Surrogate-model predictions for known or invented materials (not first-principles results)

According to ML-HSE06, the (010) facet of RaCa(PSe4)F2 in P2_1/c (from the bulk band edges) has an ionization potential (IP) of 5.59 eV. At the ML-HSE06 level, the (10-1) facet of mercury tungsten oxide Hg2WO4 in C2/c (from the bulk band edges) shows an ionization potential (IP) of 7.16 eV. According to ML-r²SCAN, the (112) facet of calcium molybdenum oxide CaMoO4 in I4_1/a (from the bulk band edges) has an ionization potential (IP) of 7.87 eV. According to ML-HSE06, the (11-1) facet of CaAlPdPtF11 in P1 (from the bulk band edges) has an ionization potential (IP) of 9.25 eV. According to ML-HSE06, the (100) facet of ZnPd(CN)4 in P4_2/mcm (from the bulk band edges) has an ionization potential (IP) of 8.67 eV. According to ML-HSE06, the (01-14) surface of Ni2Ge3O8 in P3m1 (from the bulk band edges) has an ionization potential (IP) of 7.72 eV. At the ML-HSE06 level, the (112) facet of indium gallium nitride InGa2N3 in Pmm2 (from the bulk band edges) shows an ionization potential (IP) of 5.97 eV. At the ML-HSE06 level, the (010) facet of K2ZnP4O12 in Cc (from the bulk band edges) shows an ionization potential (IP) of 9.17 eV. At the ML-r2SCAN+rVV10 level, the (112) facet of C2H8CoMoN2O4 in P2_1/c (from the bulk band edges) shows an ionization potential (IP) of 5.43 eV. At the ML-HSE06 level, the (010) facet of C12H13ClO4 in P-1 (from the bulk band edges) shows an ionization potential (IP) of 5.91 eV. At the ML-HSE06 level, the (001) facet of ScS3N5 in P2_12_12_1 (from the bulk band edges) shows an ionization potential (IP) of 7.17 eV. At the ML-r²SCAN level, the (10-14) surface of Li4BaSb2 in R-3m (from the bulk band edges) shows an ionization potential (IP) of 3.45 eV. According to ML-r²SCAN, the (001) facet of barium nickel iridium oxide Ba2NiIrO6 in C2/m (from the bulk band edges) has an ionization potential (IP) of 4.19 eV. According to ML-HSE06, the (100) facet of strontium manganese fluoride Sr2MnF6 in P2_1/c (from the bulk band edges) has an ionization potential (IP) of 5.94 eV. At the ML-HSE06 level, the (11-1) facet of copper zinc fluoride CuZnF5 in C2/c (from the bulk band edges) shows an ionization potential (IP) of 10.58 eV. At the ML-r2SCAN+U level, the (010) facet of Sr2MnSeO6 in P2_1/c (from the bulk band edges) shows an ionization potential (IP) of 5.35 eV.